Learned estimates of DFT results for known or invented materials (not first-principles results):

compound, space group, theory, estimated energy band gap [eV]
Hf2TcRh, No. 225, ML-DFT-r2SCAN, 0.00
ZrTiCu4, P4/mmm, ML-DFT-r2SCAN, 0.00
ThCu2In, No. 225, ML-DFT-r2SCAN, 0.00
ScMg3Ag, No. 62, ML-DFT-r2SCAN, 0.00